Estimates, from a fitted model

For each compound: ML-estimated point of fusion [kelvin]; ML-estimated Debye temperature [K]; ML-estimated bulk modulus [GPa]; ML-estimated thermal conductivity [W/(cm K)]
C4Li4N4Se: 538, 255, 17.8, 0.021
Cd3Ta: 1298, 250, 103, 0.43
iodine monofluoride (P21/c): 344, 138, 11.5, 0.012
AuCd2: 762, 166, 74, 1.0
Gd3Ga (Pm-3m): 1471, 197, 47.2, 0.070
Ga9Ir8Lu26: 1541, 205, 88, 0.040
Bi2Eu: 1130, 140, 42.9, 0.08
FeHf: 2116, 365, 163, 0.57